Estimated by a model fitted to DFT

According to ML-DFT-HSE06, the Al_C–P_C center in 4H-SiC has a binding energy (> 0 is attractive) for Al_C^{•} + P_C^{•} ⇌ (Al_C-P_C)^{••} of -0.11 eV.